TiTa2C2 in I4mm
functional: ML-r²SCAN
plasma energy: 4.07 eV

Zr3MnAl8Au8 in P-1
functional: ML-r²SCAN
plasma energy: 2.81 eV

V12RhPt3 in Pmmm
functional: ML-r²SCAN
plasma energy: 2.44 eV

Pd3AgBi in P21/m
functional: ML-r²SCAN
plasma energy: 4.47 eV

AgZn4Ge in Imma
functional: ML-r²SCAN
plasma energy: 6.81 eV

Zn15In15Hg2 in C2/c
functional: ML-r²SCAN
plasma energy: 5.64 eV

Li4La3Pt4 in Immm
functional: ML-r²SCAN
plasma energy: 3.12 eV

Zr6CN3 in R3
functional: ML-r²SCAN
plasma energy: 2.73 eV

LaNiCuSi2 in P4/nmm
functional: ML-r²SCAN
plasma energy: 4.72 eV

Ni3PtSn4 in P4/mmm
functional: ML-r²SCAN, from the Fermi surface
direction-averaged plasma frequency: 5.75 eV

Ti14Mn5V2InMo in P2/m
functional: ML-r²SCAN
plasma energy: 1.94 eV

CaAg6Ge2 in P-3m1
functional: ML-r²SCAN, from the Fermi surface
direction-averaged plasma frequency: 4.88 eV

CoNiPd4Au2 in P-3m1
functional: ML-r²SCAN
plasma energy: 5.63 eV

TiRuRhAl in F-43m
functional: ML-r²SCAN
plasma energy: 1.26 eV

Hf3SiC in Im-3m
functional: ML-r²SCAN
plasma energy: 3.57 eV

cubic Laves phase GdCo2
functional: ML-r²SCAN, from the Fermi surface
direction-averaged plasma frequency: 3.19 eV

Cu2AuGa in P4/mmm
functional: ML-r²SCAN
plasma energy: 8.27 eV

ScTaFeNi in I4cm
functional: ML-r²SCAN
plasma energy: 3.84 eV

Mg4In15Zr in P4/mmm
functional: ML-r²SCAN
plasma energy: 5.78 eV

MnNiRuGa in F-43m
functional: ML-r²SCAN
plasma energy: 3.49 eV

ZrV5Ni7AsPt in C2
functional: ML-r²SCAN
plasma energy: 1.64 eV

Y3Be4Zn23Ir4 in P1
functional: ML-r²SCAN
plasma energy: 3.14 eV

Ba2Au7Ge in P-4m2
functional: ML-r²SCAN
plasma energy: 3.76 eV

Ti5InW15Au2 in P212121
functional: ML-r²SCAN
plasma energy: 2.96 eV